These calculated values have been blurred a little, so none is exact

Formula & Symmetry & System & Method & Remark & Result \\
\hline
ferroelectric orthorhombic HfO$_{2}$ & - & defect pair of a strontium dopant on a hafnium site and a tantalum dopant on a hafnium site & approximate HSE & the host may rearrange around Sr_Hf–Ta_Hf(+2); the host may rearrange around Sr_Hf(+1) & association energy (Sr$_\text{Hf}^{+}$ + Ta$_\text{Hf}^{+}$ → (Sr$_\text{Hf}$-Ta$_\text{Hf}$)$^{2+}$, positive = bound) 0.03 eV \\
C-type O$_{3}$Sc$_{2}$ & - & defect pair of a nitrogen dopant on an oxygen site and a zirconium dopant on a scandium site & approximate HSE & N_O–Zr_Sc(+5) has rearranged away from the named sites; N_O–Zr_Sc(+5) may not be converged & association energy (N$_\text{O}^{4+}$ + Zr$_\text{Sc}^{+}$ → (N$_\text{O}$-Zr$_\text{Sc}$)$^{5+}$, positive = bound) -1.18 eV \\
wurtzite AlN & P63mc & Ge on Al's site next to Si on Al's site & approximate HSE & - & association energy (Ge$_\text{Al}^{-}$ + Si$_\text{Al}^{-}$ → (Ge$_\text{Al}$-Si$_\text{Al}$)$^{2-}$, positive = bound) 1.17 eV \\
Si & - & defect pair of a substitutional tin impurity and a lithium interstitial defect & approximate HSE & - & association energy (E$_{F}$ at midgap, positive = bound) 0.19 eV \\
4H-CSi & P6$_{3}$mc & defect pair of an arsenic dopant on a silicon site and a silicon vacancy defect & approximate HSE & As_Si–v_Si(+1) can rearrange into a lower defect; As_Si–v_Si can rearrange into a lower defect; v_Si can rearrange into a lower defect & association energy (As$_\text{Si}^{+}$ + Vac$_\text{Si}^{0}$ → (As$_\text{Si}$-Vac$_\text{Si}$)$^{+}$, positive = bound) -0.03 eV \\
GaN & - & defect pair of a carbon dopant on a gallium site and a hydrogen interstitial defect & approximate HSE & - & association energy (E$_{F}$ at the VBM, positive = bound) 1.64 eV \\
monoclinic ZrO2 & P21/c & Nb on Zr's site next to Si on Zr's site & approximate HSE & - & association energy (Nb$_\text{Zr}^{+}$ + Si$_\text{Zr}^{+}$ → (Nb$_\text{Zr}$-Si$_\text{Zr}$)$^{2+}$, positive = bound) 0.24 eV \\
beta-Ga$_{2}$O$_{3}$ & - & defect pair of a carbon dopant on an oxygen site and a chlorine dopant on an oxygen site & approximate HSE & C_O–Cl_O(+5) may not be converged; the host may rearrange around C_O–Cl_O(+5); C_O(+5) may not be converged & association energy (Fermi level at the host's own trapped hole's level, positive = bound) -1.3 eV \\
monoclinic GaInO$_{4}$Zn & P2/m & defect pair of a tin dopant on an indium site and a gallium vacancy defect, ordered alloy & approximate HSE & Sn_In–v_Ga(+3) can rearrange into a lower defect; the host may rearrange around Sn_In–v_Ga(+3); the host may rearrange around v_Ga(0); v_Ga can rearrange into a lower defect & association energy (Sn$_\text{In}^{+}$ + Vac$_\text{Ga}^{0}$ + 2 h⁺ → (Sn$_\text{In}$-Vac$_\text{Ga}$)$^{3+}$, positive = bound) 0.59 eV \\
hafnon (HfO$_{4}$Si) & - & defect pair of an aluminum dopant on a silicon site and a titanium dopant on a hafnium site & approximate HSE & - & association energy (Al$_\text{Si}^{+}$ + Ti$_\text{Hf}^{+}$ → (Al$_\text{Si}$-Ti$_\text{Hf}$)$^{2+}$, positive = bound) 0.47 eV \\
monoclinic HfO$_{4}$Zr & Pc & defect pair of a tungsten dopant on a hafnium site and a hafnium vacancy defect, ordered alloy & approximate HSE & W_Hf–v_Hf(-5) may not be converged; W_Hf–v_Hf can rearrange into a lower defect; v_Hf can rearrange into a lower defect; a level of W_Hf–v_Hf may be missing & association energy (W$_\text{Hf}^{-}$ + Vac$_\text{Hf}^{4-}$ → (W$_\text{Hf}$-Vac$_\text{Hf}$)$^{5-}$, positive = bound) -0.43 eV \\
CuAu-I ordered As$_{2}$GaIn & P-4m2 & defect pair of a beryllium dopant on a gallium site and a tin dopant on an indium site, ordered alloy & approximate HSE & Be_Ga–Sn_In(0) can rearrange into a lower defect & association energy (neutral pair from neutral constituents, positive = bound) 0.94 eV \\
α-quartz O$_{2}$Si & P3$_{2}$21 & defect pair of a tin dopant on a silicon site and a hydrogen interstitial defect & approximate HSE & - & association energy (neutral pair from neutral constituents, positive = bound) 0.93 eV \\
cubic BN & F-43m & defect pair of a magnesium dopant on a boron site and a sulfur dopant on a nitrogen site & approximate HSE & - & association energy (Mg$_\text{B}^{0}$ + S$_\text{N}^{+}$ → (Mg$_\text{B}$-S$_\text{N}$)$^{+}$, positive = bound) -0.38 eV \\
hexagonal La$_{2}$O$_{3}$ & - & oxygen divacancy & approximate HSE & a level of v_O(-1) may be missing & association energy (Vac$_\text{O}^{-}$ + Vac$_\text{O}^{0}$ → (Vac$_\text{O}$-Vac$_\text{O}$)$^{-}$, positive = bound) 0.22 eV \\
α-Al2O3 & R-3c & Ge on Al's site next to a vacancy of O & approximate HSE & Ge_Al–v_O can rearrange into a lower defect & association energy (Ge$_\text{Al}^{+}$ + Vac$_\text{O}^{0}$ → (Ge$_\text{Al}$-Vac$_\text{O}$)$^{+}$, positive = bound) 1.58 eV \\